Estimated by a model fitted to DFT

According to surrogate r2SCAN meta-GGA, vacancy-mediated vanadium diffusion on the C sublattice in silicon carbide (space group F-43m, cubic) (3C, q=0) has a migration barrier of 4.94 eV.